Surrogate-model predictions

Formula; Symmetry; Case; Theory; Remark; Result
Hf0.5Zr0.5O2 in hafnia's polar orthorhombic form, with Hf and Zr in alternate (001) planes; -; Ag on Zr's site next to In on Zr's site; ML-estimated HSE06; -; stabilization energy of the pair in Ag_Zr(0) + In_Zr(-1) → Ag_Zr–In_Zr(-1) 0.51 eV
α-Al2O3; R-3c; Li on Al's site next to interstitial Be; ML-HSE06; shallow levels aren't counted; transition level above valence band (+2/+1) 0.31 eV